Output of a DFT surrogate for known or invented materials (not calculations):

crystal & symmetry & case & functional & remark & result \\
\hline
AgCuCdCaTe4 & I-4, #82 & - & ML-r2SCAN & - & predicted band gap 0.0 eV \\
NaCaBi & P4/nmm, #129 & - & ML-r²SCAN+rVV10 & without LO-TO splitting & top zone-centre optical mode 206 cm-1 \\
film of Ge0.9B0.1O1.95 on GaN & - & - & ML-r²SCAN with hybrid band edges & a learned potential made the glass; this method failed a lab check & electron tunneling barrier 1.2 eV \\
Y3Al5O12 & I-43m, #217 & - & ML-r2SCAN & - & ε∞ 3.3 \\
YScPdPt & F-43m, #216 & - & ML-r2SCAN & - & E_f -1.1 eV per atom \\
Al0.4375In0.5625As/Al0.5In0.5As heterojunction (substrate: InP(001)) & - & - & ML-HSE06+SOC & this method failed a lab check & conduction-band offset (In0.5Al0.5As minus In0.5625Al0.4375As) 0.1 eV \\
Sc5Sn2Te2 & Cmce & neutral Te vacancy, Te-rich & ML-r2SCAN & - & formation energy 4.1 eV \\
Fm-3m Au(111) on a Fm-3m Na2S(111) substrate & - & - & ML-r²SCAN+rVV10 with HSE06 band edges & this method failed a lab check & n-SBH 2.1 eV \\